Machine-learning estimates (not calculations):

Compound; Symmetry; Method; Effective mass of electrons [m₀]
PtCs₂Br₂Cl₄; I4/mmm; ML-r2SCAN+rVV10; 0.64